compound; theory; shortest interfacial contact distance [Å]
cubic K3AuO(110)/orthorhombic KNbO3(010), lattice match 2; ML-r2SCAN+rVV10; 2.6
rhombohedral MgPSe3(0001)/monoclinic HfZrO4(001) [ferroelectric hafnia (100)]; ML-r2SCAN+rVV10; 3.1